Values estimated by a neural network for real and hypothetical materials:

ML-r2SCAN with HSE06 band edges run on VGe2/GaN(000-1) Schottky contact (remark: this method failed a lab check) finished: electron barrier = 0.70 eV
ML-r2SCAN with HSE06 band edges run on RhSn/Ge(100) Schottky contact (remark: this method failed a lab check) finished: electron barrier = 0.64 eV
ML-r2SCAN with HSE06 band edges run on ZrAs on 4H-SiC(000-1) (remark: this method failed a lab check) finished: electron barrier = 1.34 eV
ML-r2SCAN with HSE06 band edges run on NiB on InP(001) (remark: this method failed a lab check) finished: electron barrier = 0.36 eV
ML-r2SCAN with HSE06 band edges run on MoN/β-Ga2O3(100) Schottky contact (remark: this method failed a lab check) finished: electron barrier = 0.48 eV
ML-r2SCAN with HSE06 band edges run on NbCrN/InAs(100) Schottky contact (remark: this method failed a lab check) finished: electron barrier = -0.47 eV
ML-r2SCAN with HSE06 band edges run on CoAl/β-Ga2O3(-201) Schottky contact (remark: this method failed a lab check) finished: electron barrier = -0.33 eV
ML-r2SCAN with HSE06 band edges run on Ni5Ga3/α-Ga2O3(11-20) Schottky contact (remark: this method failed a lab check) finished: electron barrier = 0.76 eV
ML-r2SCAN with HSE06 band edges run on PtCoO2/AlGaAs2(001) Schottky contact (remark: this method failed a lab check) finished: electron barrier = 1.10 eV
ML-r2SCAN with HSE06 band edges run on Mo3Os/Si(110) Schottky contact, with B segregated at the interface (remark: this method failed a lab check) finished: electron barrier = 0.54 eV
ML-r2SCAN with HSE06 band edges run on Ti5Ge3/Ge(100) Schottky contact (remark: this method failed a lab check) finished: electron barrier = 0.58 eV
ML-r2SCAN with HSE06 band edges run on HfC/SiGe(100) Schottky contact (remark: this method failed a lab check) finished: electron barrier = 0.56 eV
ML-r2SCAN with HSE06 band edges run on Rh2P/6H-SiC(0001) Schottky contact (remark: this method failed a lab check) finished: electron barrier = 1.11 eV
ML-r2SCAN with HSE06 band edges run on YGe/6H-SiC(0001) Schottky contact (remark: this method failed a lab check) finished: electron barrier = 0.92 eV
ML-r2SCAN with HSE06 band edges run on PtSi on AlSb(110) (remark: this method failed a lab check) finished: electron barrier = 0.96 eV
ML-r2SCAN with HSE06 band edges run on Ni3B on Si(111) (remark: this method failed a lab check) finished: electron barrier = 0.57 eV
ML-r2SCAN with HSE06 band edges run on Ca2In on CdTe(001) (remark: this method failed a lab check) finished: electron barrier = -0.23 eV
ML-r2SCAN with HSE06 band edges run on TiPt3 on InGaP2(110) (remark: this method failed a lab check) finished: electron barrier = 0.80 eV
ML-r2SCAN with HSE06 band edges run on LaOs2 on 6H-SiC(0001) (remark: this method failed a lab check) finished: electron barrier = 0.74 eV
ML-r2SCAN with HSE06 band edges run on FeAl/AlN(0001) Schottky contact (remark: this method failed a lab check) finished: electron barrier = 2.59 eV
ML-r2SCAN with HSE06 band edges run on Mo5Si3 on c-BN(110) (remark: this method failed a lab check) finished: electron barrier = 2.96 eV
ML-r2SCAN with HSE06 band edges run on WRh3/SiGe(110) Schottky contact (remark: this method failed a lab check) finished: electron barrier = 0.76 eV
ML-r2SCAN with HSE06 band edges run on FeGe/GaP(100) Schottky contact (remark: this method failed a lab check) finished: electron barrier = 1.16 eV
ML-r2SCAN with HSE06 band edges run on PdSn/c-BN(001) Schottky contact (remark: this method failed a lab check) finished: electron barrier = 3.27 eV